1. monolayer BiOI on Ir(100): ML-r2SCAN+rVV10 with HSE06 band edges (remark: this method failed a lab check) barrier height Φ_Bn -0.34 eV
2. ThPd3 [R-3m, #166], (10-17)-oriented surface: ML-RPBE N adsorption energy (RPBE) -0.12 eV
3. Ba3Th6Al2Bi3Sb4 [P31m, #157]: ML-r2SCAN+rVV10 shear modulus 28.5 GPa
4. ZnIr2Te4 [Fd-3m, #227]: ML-r2SCAN+rVV10 conduction-band effective mass 0.39 m0
5. Mn10GeC5 [P2_12_12_1, #19], (001)-oriented surface: ML-r²SCAN surface formation energy 1.73 J/m2
6. ReSi on amorphous Al2O3: ML-r²SCAN (remark: a learned potential made the glass) work of separation with slabs frozen at the interface geometry 1.31 J/m2
7. a-Al2O3 with a crystalline Al3Y overlayer: ML-r²SCAN (remark: a learned potential made the glass) work of separation with slabs frozen at the interface geometry 1.96 J/m2
8. Na3In6Sn2P3Se10 [I-4m2]: ML-r2SCAN+rVV10 predicted band gap 0.93 eV
9. film of Au(001) on Al-terminated AlB2(10−14): ML-r2SCAN+rVV10 (remark: this method failed a lab check) interface separation energy 2.65 J/m2
10. Bi(01-12)/monolayer GaTe junction: ML-r2SCAN+rVV10 unrelaxed interfacial cleavage energy 0.28 J/m2
11. Sr2CaPd4Ga3 [P-4m2, #115]: ML-r²SCAN predicted band gap 0.00 eV
12. amorphous Si73Ga14In13 oxide: ML-r2SCAN+rVV10 (remark: a learned potential made the glass) density (d) 3.02 g/cm^3